Rough figures, taken from calculations and perturbed at random

{"compound": "Si", "system": "Se–Al complex (SeSi–AlSi)", "method": "approximate HSE06", "binding energy (positive if they attract) (Fermi level at mid-gap) [eV]": 1.73}
{"compound": "Cu2O", "space_group": "Pn-3m", "system": "Zn on Cu's site next to Zn on Cu's site", "method": "approximate HSE06", "binding energy (positive if they attract) (between neutral defects) [eV]": 1.38}
{"compound": "monoclinic HfO2", "space_group": "P21/c", "system": "Y–Ca complex (YHf–CaHf)", "method": "approximate HSE06", "binding energy (positive if they attract) (Fermi level at mid-gap) [eV]": -0.24}
{"compound": "zircon-type HfSiO4", "system": "Si–Si complex (SiHf–SiHf)", "method": "approximate HSE06", "remark": "the host may rearrange around Si_Hf(+2)", "binding energy (positive if they attract) (Si_Hf(+1) + Si_Hf(+2) → Si_Hf–Si_Hf(+3)) [eV]": 1.61}
{"compound": "quartz (SiO2)", "space_group": "P3221", "system": "Ga substituting for Si (GaSi)", "method": "approximate HSE06", "transition level above valence band (+1/0) [eV]": 0.13}
{"compound": "beta-Ga2O3", "space_group": "C2/m", "system": "Be on Ga's site next to Mg on Ga's site", "method": "approximate HSE06", "binding energy (positive if they attract) (Be_Ga(-1) + Mg_Ga(-1) → Be_Ga–Mg_Ga(-2)) [eV]": -0.15}
{"compound": "GaN", "system": "In–C complex (InGa–CN)", "method": "approximate HSE06", "transition level below conduction band (0/-1) [eV]": 2.26}
{"compound": "α-quartz GeO2", "system": "H–Al complex (H_{i}–Al_{Ge})", "method": "approximate HSE06", "binding energy (positive if they attract) (between neutral defects) [eV]": 5.05}
{"compound": "hexagonal La2O3", "system": "V_{La}-mediated Sc_{La} diffusion, -3 charge state", "method": "approximate HSE06", "migration barrier (within the (0 0 1) plane) [eV]": 1.8}
{"compound": "AlN", "system": "S substituting for N (SN)", "method": "approximate HSE06", "transition level above valence band (+1/0) [eV]": 4.82}
{"compound": "corundum (Al2O3)", "system": "H–vacancy complex (H_{i}–V_{Al})", "method": "approximate HSE06", "remark": "v_Al can rearrange into a lower defect", "binding energy (positive if they attract) (between neutral defects) [eV]": 7.19}
{"compound": "MgO", "system": "Ga–B complex (GaMg–BMg)", "method": "approximate HSE06", "remark": "B_Mg–Ga_Mg(-2) has rearranged away from the named sites", "binding energy (positive if they attract) (B_Mg(-1) + Ga_Mg(-1) → B_Mg–Ga_Mg(-2)) [eV]": 1.66}
{"compound": "4H-SiC", "system": "vacancy–F complex (VSi–FC)", "method": "approximate HSE06", "transition level above valence band (0/-1) [eV]": 2.33}
{"compound": "HfZrO4", "space_group": "Pc", "system": "Ta migration by the interstitial mechanism, ordered ferroelectric, charge +5", "method": "approximate r²SCAN", "remark": "The r2SCAN search in the smaller supercell gave a path whose top lies 0.3 eV above this path's highest saddle in that same cell; r2SCAN's barrier changed by -0.65 eV from the smaller supercell to the larger, so it may not be converged in the cell's size", "migration barrier (along [1 0 -1]) [eV]": 1.9}
{"compound": "wurtzite BeO", "space_group": "P63mc", "system": "B on Be's site next to F on O's site", "method": "approximate HSE06", "remark": "B_Be–F_O can rearrange into a lower defect", "binding energy (positive if they attract) (Fermi level at the valence band's top) [eV]": -1.18}
{"compound": "SnO2", "space_group": "P42/mnm", "system": "Ta migration by the interstitial mechanism, rutile, charge +3", "method": "approximate r²SCAN", "remark": "At the lowest form or the saddle a carrier is only weakly bound, and spreads over much of the supercell", "migration barrier (within the (0 0 1) plane) [eV]": 1.49}